{"compound": "SiGe(110)–Sc3In interface", "method": "ML-DFT (r2SCAN)", "interface energy [J/m²]": -1.06}
{"compound": "diamond(001)–Nb4N5 interface", "method": "ML-DFT (r2SCAN)", "interface energy [J/m²]": 4.29}
{"compound": "ZrSi2 on Ge(001)", "method": "ML-DFT (r2SCAN)", "interface energy [J/m²]": 0.51}
{"compound": "ZrRu2 on Si(110)", "method": "ML-DFT (r2SCAN)", "interface energy [J/m²]": -0.34}
{"compound": "Ge(001)–MnNi3 interface", "method": "ML-DFT (r2SCAN)", "interface energy [J/m²]": 1.29}
{"compound": "BeTe(110)–VPd2 interface", "method": "ML-DFT (r2SCAN)", "interface energy [J/m²]": 0.62}
{"compound": "ZnS(001)–NiGa interface", "method": "ML-DFT (r2SCAN)", "interface energy [J/m²]": 1.04}
{"compound": "Si(001)–La4Rh3 interface, with S segregated at the interface", "method": "ML-DFT (r2SCAN)", "interface energy [J/m²]": -0.85}